Predictions of a model fitted to DFT.

According to ML-r2SCAN+rVV10, the interface between Sn(100) and Y-terminated YB2(11−21) (remark: this method failed a lab check) has a W_sep of 1.80 J/m².

At the ML-r2SCAN+rVV10 level, the interface between Bi(0001) and Mo-terminated MoB2(0001) (remark: this method failed a lab check) shows a W_sep of 1.81 J/m².

At the ML-r2SCAN+rVV10 level, the interface between Al(111) and VC(110) (remark: this method failed a lab check) shows a W_sep of 3.78 J/m².

At the ML-r2SCAN+rVV10 level, Na(110) on WB(110) (α-MoB structure) (remark: this method failed a lab check) shows a W_sep of 1.43 J/m².